- amorphous 54.5La2O3·27.3Ta2O5·18.2GeO2: ML-HSE06 (remark: a learned potential made the glass) predicted electronic gap counting tail states 5.06 eV
- amorphous 60.6MgO·14.3Al2O3·25.1SiO2: ML-r2SCAN (remark: a learned potential made the glass) predicted electronic gap counting tail states 3.95 eV
- amorphous Si10As35Sb55: ML-r²SCAN+D3 (remark: a learned potential made the glass) predicted band gap E_g excluding band-tail states 1.10 eV
- amorphous Si15Sb13Se14S58: ML-r²SCAN+D3 (remark: a learned potential made the glass) predicted band gap E_g excluding band-tail states 2.03 eV
- amorphous Si0.81Al0.19O1.293N0.408: ML-HSE06 (remark: a learned potential made the glass) predicted electronic gap counting tail states 4.95 eV
- amorphous Si43La32Al25 oxide: ML-HSE06 (remark: a learned potential made the glass) predicted electronic gap counting tail states 5.67 eV
- amorphous Al49Si46Sr5 oxynitride with 18% N: ML-HSE06 (remark: a learned potential made the glass) predicted electronic gap counting tail states 4.57 eV
- amorphous Ta16Ge48Sb19Se17: ML-HSE06 (remark: a learned potential made the glass) predicted band gap E_g excluding band-tail states 1.69 eV
- amorphous Ge0.63Mg0.37O0.956N0.45: ML-r2SCAN (remark: a learned potential made the glass) predicted electronic gap counting tail states 2.72 eV
- amorphous Si0.46Ta0.28Al0.26O1.134N0.584: ML-r2SCAN (remark: a learned potential made the glass) predicted electronic gap counting tail states 2.61 eV
- amorphous Si0.52Al0.48O0.898N0.574: ML-HSE06 (remark: a learned potential made the glass) predicted electronic gap counting tail states 4.36 eV
- amorphous 46.9SiO2·41.3HfO2·7.8Al2O3·3.9Sc2O3: ML-r2SCAN (remark: a learned potential made the glass) predicted electronic gap counting tail states 4.36 eV
- amorphous 65.9SrO·19.8Ta2O5·14.4SiO2: ML-HSE06 (remark: a learned potential made the glass) predicted electronic gap counting tail states 5.01 eV
- amorphous Al0.62Si0.28Ti0.1O1.403N0.191: ML-HSE06 (remark: a learned potential made the glass) predicted electronic gap counting tail states 3.74 eV
- amorphous 71.9SiO2·19.8Al2O3·8.4SrO: ML-r2SCAN (remark: a learned potential made the glass) predicted electronic gap counting tail states 4.57 eV
- amorphous Al48Si47La5 oxynitride with 10% N: ML-r2SCAN (remark: a learned potential made the glass) predicted electronic gap counting tail states 3.64 eV
- amorphous (SiO2)0.76(TiO2)0.24: ML-HSE06 (remark: a learned potential made the glass) predicted electronic gap counting tail states 5.01 eV
- amorphous Ge23As11Sb8Se18S40: ML-HSE06 (remark: a learned potential made the glass) predicted band gap E_g excluding band-tail states 2.39 eV
- amorphous Ge16As10Te64Se10: ML-HSE06 (remark: a learned potential made the glass) predicted band gap E_g excluding band-tail states 1.37 eV
- amorphous 76.5SiO2·17.9Al2O3·5.6Ta2O5: ML-HSE06 (remark: a learned potential made the glass) predicted electronic gap counting tail states 5.31 eV
- amorphous Ga0.71Ti0.29O1.136N0.339: ML-HSE06 (remark: a learned potential made the glass) predicted electronic gap counting tail states 3.40 eV
- amorphous Ge32As27Se41: ML-r²SCAN+D3 (remark: a learned potential made the glass) predicted band gap E_g excluding band-tail states 1.41 eV
- amorphous 70.7SiO2·18.8MgO·7.7La2O3·2.8Al2O3: ML-r2SCAN (remark: a learned potential made the glass) predicted electronic gap counting tail states 4.38 eV
- amorphous Si9As24S67: ML-HSE06 (remark: a learned potential made the glass) predicted band gap E_g excluding band-tail states 3.01 eV
- amorphous Si90Sm10 oxide: ML-HSE06 (remark: a learned potential made the glass) predicted electronic gap counting tail states 6.00 eV
- amorphous (Al2O3)0.73(Ga2O3)0.27: ML-r2SCAN (remark: a learned potential made the glass) predicted electronic gap counting tail states 3.72 eV
- amorphous 52.7Sc2O3·47.3SrO: ML-HSE06 (remark: a learned potential made the glass) predicted electronic gap counting tail states 4.77 eV
- amorphous Ge9As11Sb20Se60: ML-r²SCAN+D3 (remark: a learned potential made the glass) predicted band gap E_g excluding band-tail states 1.67 eV
- amorphous Si0.75Y0.14La0.11O0.977N0.599: ML-HSE06 (remark: a learned potential made the glass) predicted electronic gap counting tail states 4.44 eV
- amorphous 57.8Al2O3·25.7La2O3·16.5SiO2: ML-r2SCAN (remark: a learned potential made the glass) predicted electronic gap counting tail states 4.21 eV
- amorphous Si23S77: ML-r²SCAN+D3 (remark: a learned potential made the glass) predicted band gap E_g excluding band-tail states 2.91 eV
- amorphous Ge36Sb16Te41Se7: ML-HSE06 (remark: a learned potential made the glass) predicted band gap E_g excluding band-tail states 1.25 eV